GdYTa2O8 (space group P2_1) was studied in ML-DFT-PBEsol, where its static dielectric constant ε_0 equals 22.1.